Machine-learning estimates, not calculations

OZn, sodium replacing zinc adjacent to arsenic replacing oxygen by ML-predicted HSE → pairing energy (energy released on pairing) for As(O)^1+ + Na(Zn)^1- ⇌ (As(O)–Na(Zn))^0 0.81 eV